Estimates for ideal, clean interfaces

formula, method, remark, result
Na (110) in contact with NiSi (111), ML-estimated r2SCAN+rVV10, "this method has passed no lab check, and failed one on pairs that react", interfacial cleavage energy 1.5 J/m2
R32 Ni3S2(21-31) on Pm-3m MgPd(110), ML-estimated r2SCAN+rVV10, -, work of separation (WoS) 1.6 J/m2
tetragonal NbPd₃ (101)/hexagonal Ru (10-11), ML-estimated r2SCAN+rVV10, -, work of separation (WoS) 5.4 J/m2
Au (001) in contact with Al-terminated Ti₂AlN (0001), ML-estimated r2SCAN+rVV10, "this method has passed no lab check, and failed one on pairs that react", interfacial cleavage energy 3.1 J/m2
rhombohedral KNdS₂ (10-11)/cubic BaF₂ (111), ML-estimated r2SCAN+rVV10, -, work of separation (WoS) 0.5 J/m2
Fm-3m NiSi2(111) on Cmc21 BaZnF4(010), ML-estimated r2SCAN+rVV10, this method failed a lab check: work of separation, work of separation (WoS) 0.4 J/m2
cubic HfO₂ (110)/cubic BN (110), ML-estimated r2SCAN+rVV10, -, work of separation (WoS) 2.5 J/m2
cubic Sc₃InN (100)/hexagonal NbSi₂ (10-10), ML-estimated r2SCAN+rVV10, -, work of separation (WoS) 2.9 J/m2
CuPd(110) on TaN-ended TaN(11−21) (ε-TaN structure), ML-estimated r2SCAN+rVV10, "this method has passed no lab check, and failed one on pairs that react", interfacial cleavage energy 3.1 J/m2
cubic YZn (110)/cubic Rb₂Se (111), ML-estimated r2SCAN+rVV10, this method failed a lab check: work of separation, work of separation (WoS) 0.7 J/m2
monoclinic CuAl (11-2)/monoclinic Ta₂Se₃ (10-1), ML-estimated r2SCAN+rVV10, -, work of separation (WoS) 0.9 J/m2
Au(001) on Y-ended YB2(11−21) (aluminium diboride structure), ML-estimated r2SCAN+rVV10, "this method has passed no lab check, and failed one on pairs that react", interfacial cleavage energy 3 J/m2
cubic Rb₂S (110)/orthorhombic AlGaN₂ (100) [wurtzite (11-20)], ML-estimated r2SCAN+rVV10, -, work of separation (WoS) 0.8 J/m2
tetragonal In (110)/cubic YNiBi (100), ML-estimated r2SCAN+rVV10, this method failed a lab check: work of separation, work of separation (WoS) 1.5 J/m2
hexagonal Ru (0001)/cubic VH₂ (111), ML-estimated r2SCAN+rVV10, -, work of separation (WoS) 3.7 J/m2
cubic TiC (100)/hexagonal NbN (10-10), ML-estimated r2SCAN+rVV10, -, work of separation (WoS) 1.2 J/m2
cubic V₃Sb (110)/orthorhombic In₄Se₃ (010), ML-estimated r2SCAN+rVV10, this method failed a lab check: work of separation, work of separation (WoS) 2.3 J/m2
P63/mmc Zr(0001) on R-3c AlF3(10-11), ML-estimated r2SCAN+rVV10, this method failed a lab check: work of separation, work of separation (WoS) 1.8 J/m2
cubic Cu₁₅Si₄ (110)/tetragonal Hf₂Ge (211), ML-estimated r2SCAN+rVV10, -, work of separation (WoS) 3.4 J/m2
Fm-3m Au(111) on I4/mmm WSi2(001), ML-estimated r2SCAN+rVV10, -, work of separation (WoS) 2.5 J/m2
cubic Au (110)/tetragonal TiAl₃ (001), ML-estimated r2SCAN+rVV10, -, work of separation (WoS) 3.2 J/m2
cubic K₃OI (100)/orthorhombic Bi₂TeO₆ (010), ML-estimated r2SCAN+rVV10, -, work of separation (WoS) 1.8 J/m2
Mg (0001) in contact with ZnF₂ (110), ML-estimated r2SCAN+rVV10, this method failed a lab check: a work of adhesion's change between two substrates, interfacial cleavage energy 1.2 J/m2
tetragonal FePd (101)/orthorhombic MoO₃ (100), ML-estimated r2SCAN+rVV10, this method failed a lab check: work of separation, work of separation (WoS) 1.1 J/m2